# Machine-learning estimates for known or invented materials (not simulated directly)

ZrPO4F (space group #12), (001) slab, from the bulk band edges; ML-HSE06 hybrid DFT; IP: 10.80 eV
LaAl(PO4)2 (space group P-3m1), (0001) surface, from the bulk band edges; ML-r2SCAN meta-GGA; IP: 5.13 eV
TlSn2O3Br (space group #121), (102) slab, from the bulk band edges; ML-r2SCAN meta-GGA; IP: 5.19 eV
CePbCs2Se4 (space group #10), (001) slab, from the bulk band edges; ML-HSE06 hybrid DFT; IP: 2.80 eV
Ta3ScO9 (space group #11), (10-1) slab, from the bulk band edges; ML-r2SCAN meta-GGA; IP: 7.15 eV
In8PtO8 (space group #225), (211) slab, from the bulk band edges; ML-r2SCAN meta-GGA; IP: 5.35 eV
CdLiNaTe2 (space group #156), (0001) slab, from the bulk band edges; ML-r2SCAN+rVV10; IP: 3.78 eV
GaLiGe2O6 (space group #15), (110) slab, from the bulk band edges; ML-r2SCAN meta-GGA; IP: 8.29 eV
ZnPbP2O7 (space group #14), (010) slab, from the bulk band edges; ML-HSE06 hybrid DFT; IP: 8.12 eV
TaScO4 (space group #13), (11-1) slab, from the bulk band edges; ML-r2SCAN meta-GGA; IP: 7.75 eV
Ac2GdO4I (space group #123), (001) slab, from the bulk band edges; ML-r2SCAN meta-GGA; IP: 6.62 eV
CaLi2Ge2Te4 (space group #166), (01-15) slab, from the bulk band edges; ML-r2SCAN meta-GGA; IP: 4.62 eV
ScBa2O3F (space group #129), (001) slab, from the bulk band edges; ML-r2SCAN meta-GGA; IP: 3.66 eV
La3SO6 (space group #148), (10-11) slab, from the bulk band edges; ML-HSE06 hybrid DFT; IP: 4.84 eV
Al2Te5 (space group C2/c), (010) surface, from the bulk band edges; ML-r2SCAN meta-GGA; IP: 5.12 eV
CrZrO4 (space group P-1), (01-1) surface, from the bulk band edges; ML-HSE06 hybrid DFT; IP: 7.54 eV
SrZrAs2O8 (space group #15), (311) slab, from the bulk band edges; ML-r2SCAN meta-GGA; IP: 8.09 eV
C7H5BrClNO2 (space group #1), (111) slab, from the bulk band edges; ML-HSE06 hybrid DFT; IP: 6.49 eV
MgRh2O4 (space group Fd-3m), (311) surface, from the bulk band edges; ML-HSE06 hybrid DFT; IP: 5.74 eV
VCrGa2O6 (space group #146), (10-11) slab, from the bulk band edges; ML-HSE06 hybrid DFT; IP: 6.46 eV
AlPO4·2H2O (space group #14), (102) slab, from the bulk band edges; ML-HSE06 hybrid DFT; IP: 8.80 eV
CuScK2P2 (space group #115), (112) slab, from the bulk band edges; ML-HSE06 hybrid DFT; IP: 3.29 eV
Na2SbAsSe4 (space group #5), (011) slab, from the bulk band edges; ML-r2SCAN meta-GGA; IP: 4.82 eV
CdGa4As4S (space group R3m), (11-20) surface, from the bulk band edges; ML-HSE06 hybrid DFT; IP: 5.34 eV